Estimates, from a fitted model

Columns: ML-estimated modulus of rigidity [gigapascals]; ML-estimated formation enthalpy [eV/atom]
Eu0.983Mg0.017CO3, 34.5, -2.52
Cd2Sn, 16.3, -0.01
SiPdAs, 52, -0.38
ScTi2, 36.5, -0.07
MgAl3, 27.6, -0.04
CaSm2Al2Sb2O12, 90, -2.99
Zn2Sn, 25.6, -0.01
La0.95Pr0.05Te0.96, 22.2, -1.82
Cu2Ga0.29Si0.71Se3, 26.4, -0.40
As0.1Bi0.9, 13.7, 0.01
Ta2AlN, 112, -0.77
Ti2Nb2RuC3, 137, -0.76
Nb0.5Ta0.5Ge0.98, 83, -0.40
S0.02Ta0.98, 70, -0.07
Yb3WO6F3, 66, -3.51
FePdPt [Fm-3m, cubic], 69, -0.22